A fitted model's guesses for real and hypothetical materials (not calculations).

Q: What does ML-r²SCAN give for a Zr4Cu2In5(2-1-13) slab (#148)?
A: The γ_surf is 1.32 J/m^2.

Q: What does ML-r²SCAN give for a BiInS2(21-37) slab (#166)?
A: The γ_surf is 0.21 J/m^2.

Task: estimate the ML-r²SCAN+rVV10 result for amorphous Sn72Al17W11 oxide (remark: a learned potential made the glass).
Answer: formation energy per atom -2.00 eV per atom

Task: estimate the ML-r²SCAN result for a dilute Zr solute in Au (Fm-3m).
Answer: solution energy relative to the elemental solute -1.84 eV